Source of all values: a machine-learned model estimating the named method's output, not calculations or measurements. Some random noise has been added.

The ML-DFT (r2SCAN) number for the segregation energy of a single chlorine interstitial at the NbIr3/germanium(110) interface (remark: an idealized interface) is -3.2 eV.
For a substitutional Sn impurity neighboring a substitutional Mn impurity (SnGe–MnGe) in α-Ge, ML-hybrid DFT (HSE06) gives the association energy for neutral defects (positive if bound) as 0.47 eV.
Density functional theory with ML-DFT (r2SCAN) puts the relaxed adhesion energy (work per area to split the interface, minimized over which surface keeps the impurity) for the copper(001)/ruthenium diboride (110) junction incorporating 0.86 ML of chlorine (remark: not checked against measurements) at about 1.9 J m⁻².
The relaxed separation work (lower of the values for leaving the impurity on the film or on the substrate) that ML-DFT (r2SCAN) assigns to an overlayer of titanium nitride (001) on ruthenium monosilicide (110) with magnesium at 0.58 monolayer coverage at the buried interface (remark: not checked against measurements) is 1.0 J m⁻².
ML-hybrid DFT (HSE06) puts the binding energy of the complex (positive = bound) for neutral pair from neutral constituents for Ca on B's site next to P on N's site in BN (F-43m) at -0.54 eV.
In this work, the segregation energy (best interface site versus semiconductor bulk, negative values favour pile-up) for the P_Si substitutional defect at the interface of tantalum monoboride on silicon(110) (remark: an idealized interface) at the ML-DFT (r2SCAN) level is -1.1 eV.
The ML-hybrid DFT (HSE06) result for the E_bind for neutral defects (isolated defects minus complex) of the Bi-W pair (Bi_Ge–Wᵢ) in zinc-blende Si₀.₅Ge₀.₅ (F4̄3m, ordered alloy) is about -0.12 eV.
Going by ML-hybrid DFT (HSE06), the stepwise interstitial binding energy for the ZnV cluster in diamond-cubic Ge (Fd-3m, #227) with a single palladium interstitial attached (remark: all defects neutral) should be 3.0 eV.
